Estimates, from a fitted model

For each compound: ML-estimated Young's modulus [GPa]; ML-estimated melting point [K]; ML-estimated formation energy [eV/atom]; ML-estimated Debye temperature θ_D [kelvins]; ML-estimated volume per atom [Å³]
C$_{0.97}$Hf$_{0.99}$Na$_{0.01}$: 439 4100 -1.08 566 12.79
LuNi$_{3}$C [Pm$\bar{3}$m, No. 221]: 174 1600 -0.40 288 12.06
Ti$_{0.36}$Ta$_{0.43}$V$_{0.147}$S$_{0.063}$C: 477 2900 -0.78 672 10.59
AlSiTe: 53 1300 -0.45 248 26.5
Yb$_{3}$Sc$_{1.16}$Si$_{0.84}$: 49.6 1100 -0.32 186 29.6
Sn$_{4}$Pt$_{3}$: 112 1300 -0.54 215 20.7
Tl$_{3}$InN: 39.2 560 0.17 120 23.9
YEr: 65 1600 -0.08 201 31.6
Ti3ZnC: 251 2000 -0.56 557 14.26
Zn$_{2}$Te$_{2.46}$Mn$_{0.54}$O$_{8}$: 65 1100 -1.47 290 14.43
Ti$_{0.5}$V$_{0.5}$C: 481 3000 -0.77 914 9.72
Co$_{2}$AlC: 235 1600 -0.25 540 10.07
Ta$_{0.83}$Fe$_{0.17}$: 222 2300 -0.06 276 16.89
NdPt$_{2}$Al$_{2}$: 93 1900 -1.12 212 18.38
HfNb$_{4}$N$_{3}$: 340 2600 -1.15 463 12.62
ZrC0.5N0.5: 424 3500 -1.57 686 12.38
TeSe$_{2}$: 36.8 630 -0.03 160 28.2
CeZrWC$_{3}$: 285 2500 -0.60 433 13.57
Ca$_{3}$ReB$_{7}$: 224 2200 -0.41 590 12.52
Sc0.3Yb1.7Si2O7: 191 2100 -3.50 508 12.34
Ca$_{4}$GaB$_{3}$O$_{10}$: 111 1600 -3.06 513 11.87
LaGa3C3 [P63mc]: 216 1700 -0.17 487 14.38
CeAl4Sb12: 74 1000 -0.31 234 27.1
HoCdAgSe$_{3}$: 54 1300 -1.12 188 25.1